| Compound | Space group | System | Functional | E$_{surf}$ [J/m2] |
|---|---|---|---|---|
| Ta2Fe | I4/mmm | (101) surface | ML-DFT (LDA) | 3.15 |
| UTeS(100) slab | Pnma | - | ML-DFT (r2SCAN) | 0.57 |